Machine-learning estimates, not calculations

[estimated r2SCAN+rVV10] cubic TaC(100) covered by cubic Co2FeSi(100): work of separation = 3.59 J m-2
[estimated r2SCAN+rVV10] hexagonal ZrTe(10-10) covered by tetragonal RuO2(101): work of separation = 0.47 J m-2
[estimated r2SCAN+rVV10] trigonal Pr2O3(0001) covered by orthorhombic Au2O3(010): work of separation = 2.67 J m-2
[estimated r2SCAN+rVV10] cubic KZnF3(100) covered by cubic CsHgF3(100): work of separation = 0.75 J m-2
[estimated r2SCAN+rVV10] cubic Sc3InN(111) covered by hexagonal Tm(10-11): work of separation = 2.73 J m-2
[estimated r2SCAN+rVV10] monoclinic ZnWO4(010) covered by cubic RhSi(100) (remark: this method failed a lab check: work of separation): work of separation = 0.99 J m-2
[estimated r2SCAN+rVV10] cubic C(110) covered by hexagonal MoTe2(0001): work of separation = 0.45 J m-2
[estimated r2SCAN+rVV10] hexagonal YCo5(10-10) covered by tetragonal Co2B(101): work of separation = 3.77 J m-2
[estimated r2SCAN+rVV10] trigonal Sc2C(01-11) covered by hexagonal YbSi2(11-20): work of separation = 1.89 J m-2
[estimated r2SCAN+rVV10] tetragonal CuInTe2(110) covered by cubic Cu(110) (remark: this method failed a lab check: work of separation): work of separation = 1.73 J m-2
[estimated r2SCAN+rVV10] hexagonal Ru(10-10) covered by hexagonal Tl(0001): work of separation = 2.56 J m-2
[estimated r2SCAN+rVV10] Pm-3m FeRh(100) on I-42m Cu2ZnSiTe4(001) (remark: this method failed a lab check: work of separation): work of separation = 2.33 J m-2
[estimated r2SCAN+rVV10] cubic RbI(100) covered by tetragonal FeNi(001) (remark: this method failed a lab check: work of separation): work of separation = 0.35 J m-2
[estimated r2SCAN+rVV10] Rh(001)–Hf-terminated HfB2(0001) interface (remark: this method has passed no lab check, and failed one on pairs that react): work of separation = 6.61 J m-2
[estimated r2SCAN+rVV10] I4/mcm Cr5B3(101) on P21/c Pd7Se2(001): work of separation = 3.94 J m-2
[estimated r2SCAN+rVV10] orthorhombic LaOS(201) covered by hexagonal MgB2(10-10) (remark: this method failed a lab check: work of separation): work of separation = 1.82 J m-2
[estimated r2SCAN+rVV10] Fm-3m YN(100) on Cmcm KCuO2(010): work of separation = 0.57 J m-2
[estimated r2SCAN+rVV10] I4/mcm Cr5B3(001) on Fm-3m Co2FeAl(110): work of separation = 5.15 J m-2
[estimated r2SCAN+rVV10] P4/nmm HfSiS(001) on Pm-3m Fe4N(100): work of separation = 2.03 J m-2
[estimated r2SCAN+rVV10] orthorhombic GeSe(100) covered by tetragonal CrO2(100) (remark: this method failed a lab check: work of separation): work of separation = 0.67 J m-2
[estimated r2SCAN+rVV10] tetragonal AgLaOS(001) covered by tetragonal V8N(100) (remark: this method failed a lab check: work of separation): work of separation = 2.85 J m-2
[estimated r2SCAN+rVV10] cubic MgPd(110) covered by cubic Nb(111): work of separation = 2.81 J m-2
[estimated r2SCAN+rVV10] Hf(0001)–YSi(010) interface (remark: this method has passed no lab check, and failed one on pairs that react): work of separation = 2.34 J m-2
[estimated r2SCAN+rVV10] cubic Co2MnGe(110) covered by hexagonal Ru(0001): work of separation = 4.8 J m-2